Machine-learning estimates, not calculations

formula  system  method  E_bind for C_{Hf}⁰ + S_{O}²⁺ → (C_{Hf}–S_{O})²⁺ (positive = bound) [eV]
ferroelectric orthorhombic hafnium dioxide  carbon-sulfur pair (CHf–SO)  ML-hybrid DFT (HSE06)  3.1